BiInS3 (space group P2_1/m), V_In center, at the defect's most favorable μ limit by ML-r²SCAN+rVV10 with HSE06 band edges (remark: further charges may be stable) => formation energy with the Fermi level at midgap 1.45 eV
BCo4FePt4 (space group Cmcm) by ML-r2SCAN => bare plasma frequency ωpl 4.22 eV
ZrTeSe homobilayer by ML-r²SCAN+rVV10 (remark: this method failed a lab check) => separation energy per unit area 0.295 J/m^2
BaSn4Hg2As6 (space group R-3m), Sn and Ba on each other's sites, charge: 0 by ML-r²SCAN+rVV10 => E_f (close antisite pair) 1.10 eV
P-3m1 Ag2F(01-11) on P4mm BaTiO3(110) by ML-r²SCAN+rVV10 with HSE06 band edges (remark: this method failed a lab check) => Schottky barrier height for electrons 0.73 eV
KHf20HSe8 (space group P21/m) by ML-r²SCAN+rVV10 => elastic shear modulus 35.0 GPa
BaOSrTe (001) (space group P4/nmm) by an ML model of the study of adsorption in HSE06 (starting from r²SCAN+rVV10's structures) => E_ads(S) from HSE06 0.30 eV
C10H12O3N2 (space group P1) by ML-r²SCAN+rVV10 => ΔEf -0.26 eV per atom
C3NNb4 (space group P2/c) by ML-r2SCAN => bare plasma frequency ωpl 5.58 eV
osmium (10-10)/monolayer bismuth oxyiodide contact by ML-r²SCAN+rVV10 => energy per unit area to separate the interface into unrelaxed slabs 0.83 J/m^2
bismuth telluride (space group C2/m), H_i center by an ML model of the study of a defect (r²SCAN+rVV10, against HSE06's band edges) (remark: further charges may be stable) => ΔEf of the defect at midgap under optimal growth conditions for its formation 1.14 eV
Ta3Nb2Te5 (space group P1) by ML-r2SCAN => αV/3 at room temperature 9.1 ×10⁻⁶ K⁻¹
Cd7Rb3 (space group Cmmm) by ML-PBEsol => room-temperature resistivity 66 uOhm cm
SrPt3In4 (space group P4/mmm), (101) surface by ML-r2SCAN => work function Φ 3.23 eV
CoO6PdPt2 (space group Cmmm) by ML-r2SCAN => effective mass (holes) 1.48 mₑ
Ge0.2Si0.15As0.23Se0.42 glass by ML-r²SCAN+rVV10 (remark: a learned potential made the glass) => Young's modulus 24.3 GPa